Neural-network predictions for materials that may not exist:

| Crystal | Theory | Remark | Result |
|---|---|---|---|
| interface of In₀.₇₅Al₀.₂₅As₀.₃₁₂₅P₀.₁₂₅Sb₀.₅₆₂₅ with Hg₀.₅Cd₀.₅S₀.₁₂₅Te₀.₈₇₅ on CdTe(001) | ML-HSE06 + SOC | this method failed a lab check | conduction-band offset (Hg₀.₅Cd₀.₅S₀.₁₂₅Te₀.₈₇₅ minus In₀.₇₅Al₀.₂₅As₀.₃₁₂₅P₀.₁₂₅Sb₀.₅₆₂₅) -0.2 eV |
| interface of InAlAs (In fraction 0.5) with In₀.₁₂₅Al₀.₇₅Ga₀.₁₂₅As₀.₆₈₇₅Sb₀.₃₁₂₅ on In₀.₈₇₅Al₀.₁₂₅P(001) | ML-HSE06 + SOC | this method failed a lab check | conduction-band offset (In₀.₁₂₅Al₀.₇₅Ga₀.₁₂₅As₀.₆₈₇₅Sb₀.₃₁₂₅ minus In₀.₅Al₀.₅As) 0.4 eV |
| interface of InGaAs (In fraction 0.125) with GaAsSb (Sb fraction 0.4375) on GaP₀.₀₆₂₅Sb₀.₉₃₇₅(001) | ML-HSE06 + SOC | this method failed a lab check | conduction-band offset (GaAs₀.₅₆₂₅Sb₀.₄₃₇₅ minus In₀.₁₂₅Ga₀.₈₇₅As) 0.3 eV |
| In0.125Ga0.875As0.4375P0.5625/In0.125Ga0.875As0.75P0.25 on In0.0625Al0.9375P(001) | ML-HSE06 + SOC | this method failed a lab check | conduction-band offset (In₀.₁₂₅Ga₀.₈₇₅As₀.₇₅P₀.₂₅ minus In₀.₁₂₅Ga₀.₈₇₅As₀.₄₃₇₅P₀.₅₆₂₅) -0.1 eV |
| interface of Mg₀.₃₇₅Cd₀.₁₂₅Zn₀.₅O with GaAlN (Ga fraction 0.125) on ZnO(10−10) | ML-HSE06 + SOC | this method failed a lab check | conduction-band offset (Ga₀.₁₂₅Al₀.₈₇₅N minus Mg₀.₃₇₅Cd₀.₁₂₅Zn₀.₅O) 1.1 eV |
| In0.3125Ga0.6875As/In0.8125Ga0.1875As0.25P0.75 on InAs0.625P0.375(001) | ML-HSE06 + SOC | this method failed a lab check | conduction-band offset (In₀.₈₁₂₅Ga₀.₁₈₇₅As₀.₂₅P₀.₇₅ minus In₀.₃₁₂₅Ga₀.₆₈₇₅As) 0.3 eV |
| interface of Si with AlGaAs (Al fraction 0.4375) on Al₀.₄₃₇₅Ga₀.₅₆₂₅As(110) | ML-HSE06 + SOC | this method failed a lab check | conduction-band offset (Al₀.₄₃₇₅Ga₀.₅₆₂₅As minus Si) 0.7 eV |
| interface of InAlP (In fraction 0.6875) with Si₀.₀₆₂₅Ge₀.₈₇₅Sn₀.₀₆₂₅ on GaAs(110) | ML-HSE06 + SOC | this method failed a lab check | conduction-band offset (Si₀.₀₆₂₅Ge₀.₈₇₅Sn₀.₀₆₂₅ minus In₀.₆₈₇₅Al₀.₃₁₂₅P) -0.3 eV |
| In0.5Ga0.5As/In0.8125Al0.0625Ga0.125As on Al0.4375Ga0.5625Sb(001) | ML-HSE06 + SOC | this method failed a lab check | conduction-band offset (In₀.₈₁₂₅Al₀.₀₆₂₅Ga₀.₁₂₅As minus In₀.₅Ga₀.₅As) 0.0 eV |
| interface of InAsP (P fraction 0.0625) with In₀.₂₅Al₀.₇₅As₀.₆₂₅Sb₀.₃₇₅ on GaSb(110) | ML-HSE06 + SOC | this method failed a lab check | conduction-band offset (In₀.₂₅Al₀.₇₅As₀.₆₂₅Sb₀.₃₇₅ minus InAs₀.₉₃₇₅P₀.₀₆₂₅) 0.9 eV |
| interface of InAlAs (In fraction 0.5) with Al₀.₆₈₇₅Ga₀.₃₁₂₅As₀.₅Sb₀.₅ on InP(001) | ML-HSE06 + SOC | this method failed a lab check | conduction-band offset (Al₀.₆₈₇₅Ga₀.₃₁₂₅As₀.₅Sb₀.₅ minus In₀.₅Al₀.₅As) 0.5 eV |
| Cd0.25Zn0.75O/Al0.0625Ga0.9375N on AlN(10−10) | ML-HSE06 + SOC | this method failed a lab check | conduction-band offset (Al₀.₀₆₂₅Ga₀.₉₃₇₅N minus Cd₀.₂₅Zn₀.₇₅O) 1.0 eV |